Output of a DFT surrogate for materials that may not exist (not calculations)

[ML-r²SCAN] a-Te76Ge17Ga7 (remark: a learned potential made the glass): low-frequency dielectric constant = 27.2
[ML-r²SCAN] monoclinic C12H13NO5 (space group No. 4), N and C on each other's sites, charge: 0: antisite pair formation energy (nearby sites) = 0.40 eV
[ML-r²SCAN] triclinic Ga15AsAu2N18 (space group No. 1): static dielectric constant ε0 = 15.8
[an ML model of a dielectric-dependent hybrid with spin–orbit coupling] KTaxNb1−xO3 (x = 0.75)/KNbS3 grown on PrScO3(001) (remark: this method failed a lab check): hole barrier from KTa0.75Nb0.25O3 into KNbS3 = -0.18 eV
[ML-r²SCAN] spinel Ge2SiN4, (100) facet: surface energy = 2.10 J/m^2
[ML-r2SCAN+rVV10] orthorhombic LiCrZrS4 (space group No. 74): average lattice thermal conductivity κL at 300 K without isotope scattering (Boltzmann transport equation, r2SCAN) = 7.2 W/m-K
[ML-r2SCAN+rVV10 with HSE06 band edges] P42/mnm SnO2(100) on P-3m1 ZrS2(0001): hole barrier from SnO2 into ZrS2 = -2.01 eV
[ML-HSE06 with spin–orbit coupling] In0.25Ga0.75As0.1875Sb0.8125/ZnxCd1−xTe (x = 0.5625) grown on GaSb(001) (remark: this method failed a lab check): hole barrier from In0.25Ga0.75As0.1875Sb0.8125 into Zn0.5625Cd0.4375Te = 0.58 eV